Estimated by a model fitted to DFT

According to ML-estimated r2SCAN+rVV10, an IrO₂(100)/YFeO₃(100) junction (remark: this method failed a lab check: work of separation) has an interface separation energy of 3.08 J/m².
According to ML-estimated r2SCAN+rVV10, an In(101) coating on Ti-terminated CaTiO₃(010) (orthorhombic perovskite structure) (remark: this method failed a lab check: a work of adhesion's change between two substrates) has a work of interfacial separation per unit area of 0.61 J/m².
At the ML-estimated r2SCAN+rVV10 level, P-3m1 SiTe2(10-10) on P-3m1 La2O3(0001) (remark: this method failed a lab check: work of separation) shows an interface separation energy of 0.31 J/m².
According to ML-estimated r2SCAN+rVV10, a CsPbF₃(110)/BaB₂Se₆(001) junction has an interface separation energy of 0.3 J/m².
At the ML-estimated r2SCAN+rVV10 level, a Sc₂C(0001)/In(110) junction shows an interface separation energy of 2.33 J/m².
At the ML-estimated r2SCAN+rVV10 level, a MoB(001)/LaOBr(001) junction (remark: this method failed a lab check: work of separation) shows an interface separation energy of 0.35 J/m².
At the ML-estimated r2SCAN+rVV10 level, a Cs₂GeF₆(110)/NiSi₃P₄(100) junction shows an interface separation energy of 0.18 J/m².
At the ML-estimated r2SCAN+rVV10 level, a ThTe(110)/V(110) junction shows an interface separation energy of 2.72 J/m².
According to ML-estimated r2SCAN+rVV10, a SrBi₂Ta₂O₉(100)/NdOCl(001) junction has an interface separation energy of 0.91 J/m².
According to ML-estimated r2SCAN+rVV10, a ZrMo₂(111)/TmIn₃(100) junction has an interface separation energy of 3.5 J/m².
At the ML-estimated r2SCAN+rVV10 level, an Al(111)/BiTi₈O₇(010) junction shows an interface separation energy of 1.46 J/m².
At the ML-estimated r2SCAN+rVV10 level, a Re(10-10)/ZnSnAs₂(110) junction (remark: this method failed a lab check: work of separation) shows an interface separation energy of 2.54 J/m².
According to ML-estimated r2SCAN+rVV10, a Cu₂ZnSiTe₄(110)/BaPbO₃(001) junction has an interface separation energy of 1.17 J/m².
According to ML-estimated r2SCAN+rVV10, a PtGe₂(010)/CaZn₂As₂(10-11) junction (remark: this method failed a lab check: work of separation) has an interface separation energy of 0.84 J/m².
At the ML-estimated r2SCAN+rVV10 level, a Ba(110) coating on MoO₂(010) (tugarinovite structure) (remark: this method has passed no lab check, and failed one on pairs that react) shows a work of interfacial separation per unit area of 2.31 J/m².
At the ML-estimated r2SCAN+rVV10 level, an Ag(100)/Cu₂HgSiTe₄(001) junction (remark: this method failed a lab check: work of separation) shows an interface separation energy of 0.97 J/m².
At the ML-estimated r2SCAN+rVV10 level, a hexagonal YSi₂(10-11)/TaO₂(100) junction shows an interface separation energy of 1.09 J/m².
According to ML-estimated r2SCAN+rVV10, a TbZn(100)/AlTi₄N₃(0001) junction has an interface separation energy of 3.65 J/m².
According to ML-estimated r2SCAN+rVV10, a CuSbS₂(001)/BaMg₂Bi₂(10-11) junction has an interface separation energy of 0.55 J/m².
At the ML-estimated r2SCAN+rVV10 level, a BaPd(010)/DyH₂(111) junction shows an interface separation energy of 0.79 J/m².
At the ML-estimated r2SCAN+rVV10 level, a ZrIr₃(111)/CdTe(111)A junction (remark: this method failed a lab check: work of separation) shows an interface separation energy of 1.66 J/m².
At the ML-estimated r2SCAN+rVV10 level, a ScB₁₂(111)/NaScO₂(0001) junction (remark: this method failed a lab check: work of separation) shows an interface separation energy of 0.93 J/m².
At the ML-estimated r2SCAN+rVV10 level, a ZrTe₃(001)/PdCoO₂(01-15) junction shows an interface separation energy of 1.29 J/m².
According to ML-estimated r2SCAN+rVV10, a ScB₁₂(111)/MgSe(100) junction (remark: this method failed a lab check: work of separation) has an interface separation energy of 0.9 J/m².